# Output of a DFT surrogate for materials that may not exist

Crystal	Space group	Functional	Remark	Result
cubic InAs(110)/body-centered cubic Ag₃PO₄(100)	-	ML-r2SCAN+rVV10	this method failed a lab check	interfacial work of separation 1.21 J/m^2
tetragonal Zr₄CN	I4₁md	ML-r2SCAN	-	ρ(300 K) 39.1 uOhm cm